Surrogate-model predictions

When tetragonal Sr4P2O (001) with a tetragonal hafnium oxide (001) overlayer is calculated with ML-r2SCAN+rVV10, the interface separation energy is 1.3 J m-2.
When tetragonal molybdenum dioxide (001) with a rhombohedral Pt2Te3 (0001) overlayer is calculated with ML-r2SCAN+rVV10, the interface separation energy is 0.9 J m-2.
We ran ML-r2SCAN+rVV10 on Pm-3m YMg(100) on I4/mcm Ta5Si3(110) and found that its interface separation energy is 2.9 J m-2.
When D03 triiron silicide (110) with a tetragonal ditungsten boride (001) overlayer is calculated with ML-r2SCAN+rVV10, the interface separation energy is 5.2 J m-2.
When hexagonal scandium oxysulfide (0001) with a tetragonal magnesium hydride (110) overlayer is calculated with ML-r2SCAN+rVV10, the interface separation energy is 0.8 J m-2.
We ran ML-r2SCAN+rVV10 on Fm-3m Ni(111) on P63/mmc Ti(10-11) and found that its interface separation energy is 5.2 J m-2.
When hexagonal nickel antimonide (10-10) with a cubic yttrium phosphide (100) overlayer is calculated with ML-r2SCAN+rVV10, the interface separation energy is 0.8 J m-2.
When hexagonal pentatitanium trisilicide (10-11) with an orthorhombic Ta5B6 (010) overlayer is calculated with ML-r2SCAN+rVV10, the interface separation energy is 4.8 J m-2.
We ran ML-r2SCAN+rVV10 on cubic iron rhodium (111) with a hexagonal palladium monotelluride (10-10) overlayer and found that its interface separation energy is 2.5 J m-2.
When AlB2-type yttrium disilicide (11-20) with a tetragonal PdHg (101) overlayer is calculated with ML-r2SCAN+rVV10, the interface separation energy is 2 J m-2.
We ran ML-r2SCAN+rVV10 on rhombohedral calcium hexafluoroplatinate (01-12) with a rhombohedral RbSmSe2 (10-14) overlayer and found that its interface separation energy is 0.8 J m-2.
When palmierite-type strontium orthovanadate (01-12) with a hexagonal palladium monotelluride (0001) overlayer is calculated with ML-r2SCAN+rVV10 (remark: this method failed a lab check: work of separation), the interface separation energy is 0.6 J m-2.